# Predictions of a model fitted to DFT for real and hypothetical materials (not calculations)

Calculations on tantalum diboride in contact with Ga2AsSb (001) with ML-r²SCAN with HSE06 band edges (remark: this method failed a lab check) yield an electron barrier of 0.07 eV.